At the ML-HSE06 + spin-orbit coupling level, Al0.375Ga0.625P/In0.0625Al0.9375P on GaAs(001) (remark: this method failed a lab check) shows a hole barrier from the first layer into the second of 0.36 eV.
According to ML-HSE, Cd3Be2O5 [Cmcm] has a predicted band gap of 2.11 eV.
According to ML-RPBE, a Mn6SiO8(110) slab [F-43m] has an adsorption energy of C by RPBE of 3.83 eV.
At the ML-r²SCAN level, Y2CMoO8 [I-4] shows a static permittivity of 13.6.